CuGeAsS (Pmm2, orthorhombic) by ML-DFT-r2SCAN => bulk modulus K 77 GPa
LaMg4Ag2 (Cmmm) by ML-DFT-r2SCAN => bulk modulus K 50.7 GPa
Ti2Ge2N5 (P-3m1) by ML-DFT-r2SCAN => bulk modulus K 105 GPa
Li3In2CdBi3 (Imm2, orthorhombic) by ML-r²SCAN+rVV10 => bulk modulus K 34.2 GPa
Zr6AlGa2N3 (Cm, monoclinic) by ML-DFT-r2SCAN => bulk modulus K 152 GPa
GdRu2Sb (Fm-3m, cubic) by ML-DFT-r2SCAN => bulk modulus K 171 GPa
Rb3NpO4(O2) (P21/c) by ML-DFT-r2SCAN => bulk modulus K 37.6 GPa
Hf4Zr5WO6 (P4/mmm, tetragonal) by ML-DFT-r2SCAN => bulk modulus K 201 GPa
CaZnH4 (Cmc21, orthorhombic) by ML-r²SCAN+rVV10 => bulk modulus K 41.4 GPa
Y3Bi9Sb4Mo8O48 (P21/m, monoclinic) by ML-DFT-r2SCAN => bulk modulus K 61 GPa
RuVO4 (I41md, tetragonal) by ML-r²SCAN+U => bulk modulus K 261 GPa
Ti3Zr3Al2 (P4/mmm, tetragonal) by ML-DFT-PBEsol => bulk modulus K 110 GPa
MgCdBe2S4 (I-4, tetragonal) by ML-r²SCAN+rVV10 => bulk modulus K 78 GPa
TiBiSb (P4/nmm, tetragonal) by ML-r²SCAN+rVV10 => bulk modulus K 84 GPa
Ir3Sn2Ba (P-62m, hexagonal) by ML-DFT-r2SCAN => bulk modulus K 127 GPa
SrY2HfSe6 (P-3, trigonal) by ML-r²SCAN+rVV10 => bulk modulus K 38.4 GPa
BaSr28O41 (P2/m) by ML-DFT-r2SCAN => bulk modulus K 83 GPa
Bi8Te3Se9 (P-31m) by ML-DFT-r2SCAN => bulk modulus K 23.8 GPa
KMoSbO6 (Ima2, orthorhombic) by ML-DFT-r2SCAN => bulk modulus K 95 GPa
VTiSbO6 (P1, triclinic) by ML-r²SCAN+U => bulk modulus K 179 GPa
Ca3Mg3V2O8 (Pnma) by ML-r²SCAN+rVV10 => bulk modulus K 150 GPa
RaZnOSe (Cmcm, orthorhombic) by ML-r²SCAN+rVV10 => bulk modulus K 62 GPa
CaFe2(CO3)4 (P-1, triclinic) by ML-DFT-r2SCAN => bulk modulus K 72 GPa
Ge2O3 (C2) by ML-DFT-r2SCAN => bulk modulus K 35.0 GPa
Sn3O3N2 (P-1, triclinic) by ML-DFT-r2SCAN => bulk modulus K 148 GPa
InGe3N3 (Pmmm, orthorhombic) by ML-DFT-r2SCAN => bulk modulus K 95 GPa
Zn2In2O5 (Pbam) by ML-r²SCAN+U => bulk modulus K 158 GPa
SrPt6 (F-43m, cubic) by ML-DFT-r2SCAN => bulk modulus K 188 GPa
Ca14Zn35Ru3Au26 (P4/mmm) by ML-DFT-r2SCAN => bulk modulus K 87 GPa
ZrNi4Ga (F-43m, cubic) by ML-DFT-r2SCAN => bulk modulus K 190 GPa
ScCoGa4 (Cmcm, orthorhombic) by ML-DFT-r2SCAN => bulk modulus K 105 GPa
Mn2CuNi2Pd (P-3m1) by ML-DFT-PBEsol => bulk modulus K 176 GPa